Machine-learning estimates, not calculations

α-Pt2Si(112) on orthorhombic AlInN2(100) [wurtzite (11-20)] by estimated r2SCAN+rVV10 (remark: this method failed a lab check: work of separation) → work of interfacial separation 2.32 J/m^2
monoclinic TaTe2(20-1) on trigonal MgI2(0001) by estimated r2SCAN+rVV10 (remark: this method failed a lab check: work of separation) → work of interfacial separation 0.21 J/m^2
interface between CuZn(110) and Ca-terminated CaZrO3(010) by estimated r2SCAN+rVV10 (remark: this method failed a lab check: a work of adhesion's change between two substrates) → work of separation (WoS) 1.01 J/m^2
Fm-3m LaBi(100) on I4/m Nb4N5(001) by estimated r2SCAN+rVV10 → work of interfacial separation 1.53 J/m^2
Li(110) on Al2SiO5(101) (andalusite structure) by estimated r2SCAN+rVV10 (remark: this method failed a lab check: a work of adhesion's change between two substrates) → work of separation (WoS) 1.59 J/m^2
cubic PbSe(100) on tetragonal BiOF(001) by estimated r2SCAN+rVV10 → work of interfacial separation 0.41 J/m^2
cubic MgAg(110) on trigonal SiO2(01-11) by estimated r2SCAN+rVV10 (remark: this method failed a lab check: work of separation) → work of interfacial separation 1.67 J/m^2
hexagonal Ni3N(0001) on tetragonal TeO2(100) by estimated r2SCAN+rVV10 (remark: this method failed a lab check: work of separation) → work of interfacial separation 1.41 J/m^2